Estimates, from a fitted model

# ML-estimated forbidden gap [eV]; ML-estimated heat of formation [eV/atom]; ML-estimated Debye temperature θ_D [K]; ML-estimated melting temperature T_m [kelvin]; ML-estimated total thermal conductivity [W/(m K)]
F-43m Zn0.99Mn0.01S: 3.6, -1.05, 338, 1900, 15.2
Ge0.23Sn0.77S: 1.3, -0.50, 226, 950, 0.91
K3EuSi2O7: 3.5, -2.93, 381, 1600, 2.84
CsY0.5Nd0.5Te3O8: 3.5, -1.85, 239, 1200, 0.95
CoC2S2N0.8O1.2: 2.8, -0.31, 235, 710, 2.93
Cs2LiVS3.5Se0.5: 2.0, -1.32, 173, 1000, 0.76
TlHg4P2.63Br3.37: 1.9, -0.40, 128, 650, 0.51
ErCdCsSe3: 2.5, -1.55, 163, 1400, 0.83
Y1.99Eu0.01O3: 5.8, -3.96, 486, 2700, 10.3
SnSi0.25Ge0.75S: 1.3, -0.34, 239, 830, 3.83
Hg2GaAgTe4 (I-42m, No. 121): 0.30, -0.23, 152, 930, 0.95
P0.95Re0.05TeCl9 (Ima2, No. 46): 2.6, -0.66, 147, 350, 0.71
Ca0.86Sr0.14O (Fm-3m, No. 225): 6.4, -3.26, 588, 2700, 8.1
ZnLi2SiSe4: 3.1, -1.01, 261, 1100, 2.31
Cs2SnBr2.85Cl3.15: 3.6, -1.64, 121, 770, 0.58
Ta2CuPb3O9: 2.4, -2.10, 290, 1500, 1.73
LaCuS0.8Se0.2O: 2.9, -2.28, 322, 1700, 1.91
Al0.64In0.13Ga0.138B0.092N: 4.2, -1.21, 728, 2000, 7.2
Cs0.95K0.05Ag2TeS6: 2.1, -0.33, 170, 770, 0.431
YNdO3 (Pnma, No. 62): 5.5, -3.84, 451, 2500, 2.41
Co0.08Fe0.92Cr2S4: 1.0, -0.72, 380, 1600, 2.78
Cd0.75Zn0.25Cu2P2S6: 2.4, -0.46, 266, 1000, 1.14
In1.81Ga0.19CuS3.5: 1.6, -0.67, 264, 1200, 2.20
GdKH6Se2O9: 5.2, -1.52, 292, 750, 1.12